Surrogate-model predictions

Crystal & Method & Remark & W_sep [J m-2] \\
\hline
SrGd2O4(001) (Pnma)/CdSe(110) (F-43m) interface & surrogate r2SCAN+rVV10 & - & 0.5 \\
I4/m Hf5Te4(110) on P63/mmc Ho(10-10) & surrogate r2SCAN+rVV10 & - & 1.75 \\
Zr3AlN(001) (Cmcm)/CsAgO(110) (I4/m) interface & surrogate r2SCAN+rVV10 & this method failed a lab check: work of separation & 2.57 \\
Pbam Ru5Si3(010) on P63/mcm Hf5Si3(10-10) & surrogate r2SCAN+rVV10 & - & 4.95 \\
Cu(110) (Fm-3m)/PtAs2(100) (Pa-3) interface & surrogate r2SCAN+rVV10 & this method failed a lab check: work of separation & 2.27 \\
P3112 V6C5(0001) on P42/nmc ZrO2(100) & surrogate r2SCAN+rVV10 & this method failed a lab check: work of separation & 1.54 \\
Ru(10-11) (P63/mmc)/Sr2Ge(001) (Pnma) interface & surrogate r2SCAN+rVV10 & this method failed a lab check: work of separation & 2.33 \\
Pm-3m Pd3Sn(100) on Pa-3 MgSe2(100) & surrogate r2SCAN+rVV10 & this method failed a lab check: work of separation & 1.65 \\
K(110)/matlockite-type LaOCl(001) interface & surrogate r2SCAN+rVV10 & this method failed a lab check: a work of adhesion's change between two substrates & 0.35 \\
Bi4Si3O12(110) (I-43d)/Lu2Sn2O7(110) (Fd-3m) interface & surrogate r2SCAN+rVV10 & - & 0.88 \\
BaPd(010) (Cmcm)/RbAlF4(001) (P4/mbm) interface & surrogate r2SCAN+rVV10 & this method failed a lab check: work of separation & 0.16 \\
La(0001) (P63/mmc)/Hf5Te4(110) (I4/m) interface & surrogate r2SCAN+rVV10 & - & 1.59 \\
Pa(110) (I4/mmm)/ThGe(100) (Fm-3m) interface & surrogate r2SCAN+rVV10 & - & 2.36 \\
TaC(100) (Fm-3m)/In(101) (I4/mmm) interface & surrogate r2SCAN+rVV10 & - & 1.19 \\
GaP(110) (F-43m)/MgAl2O4(110) (Fd-3m) interface & surrogate r2SCAN+rVV10 & - & 1.19 \\
W(110) on SnO2(101) (rutile structure) & surrogate r2SCAN+rVV10 & this method failed a lab check: a work of adhesion's change between two substrates & 3.81 \\
Cu2SnTe3(010) (Imm2)/SrZrO3(010) (Pnma) interface & surrogate r2SCAN+rVV10 & this method failed a lab check: work of separation & 0.47 \\
Sc5Ge3(0001) (P63/mcm)/CoGa(110) (Pm-3m) interface & surrogate r2SCAN+rVV10 & - & 2.52 \\
CoGa(110) (Pm-3m)/BaTiO3(210) (P4mm) interface & surrogate r2SCAN+rVV10 & this method failed a lab check: work of separation & 1.33 \\
Sc(0001)/fluorite-type CeO2(110) interface & surrogate r2SCAN+rVV10 & this method failed a lab check: a work of adhesion's change between two substrates & 4.03 \\
Sc5Ge3(10-10) (P63/mcm)/TbAs(100) (Fm-3m) interface & surrogate r2SCAN+rVV10 & - & 1.91 \\
K3AuO(110) (Pm-3m)/Sr3SiO(100) (Pnma) interface & surrogate r2SCAN+rVV10 & - & 1.35 \\
Sr2Nb5O9(001) (P4/mmm)/NbAs(001) (I41md) interface & surrogate r2SCAN+rVV10 & - & 2.47 \\
I-42d CuGaSe2(110) on R-3m TlErS2(0001) & surrogate r2SCAN+rVV10 & - & 0.19 \\
R3c BaB2O4(11-20) on Fm-3m LiCl(100) & surrogate r2SCAN+rVV10 & - & 0.52 \\
Sr2Sn(100) (Pnma)/AlInN2(010) (Pmc21) [wurtzite (10-10)] interface & surrogate r2SCAN+rVV10 & - & 1.77 \\
ScRh3(111) (Pm-3m)/Cs2GeF6(111) (Fm-3m) interface & surrogate r2SCAN+rVV10 & this method failed a lab check: work of separation & 0.45 \\
Na3Sb(0001) (P63/mmc)/LaAlO3(110) (Pm-3m) interface & surrogate r2SCAN+rVV10 & - & 0.51 \\
Ag(111)/HfO2(110) (polar orthorhombic hafnia type) interface & surrogate r2SCAN+rVV10 & this method failed a lab check: a work of adhesion's change between two substrates & 1 \\
Im-3m Fe(100) on Fm-3m NiO(100) & surrogate r2SCAN+rVV10 & this method failed a lab check: work of separation & 2.58 \\
HoTl(100) (Pm-3m)/GdGaO3(001) (Pnma) interface & surrogate r2SCAN+rVV10 & this method failed a lab check: work of separation & 2.59 \\
YbHg(100) (Pm-3m)/In(110) (I4/mmm) interface & surrogate r2SCAN+rVV10 & - & 1.89 \\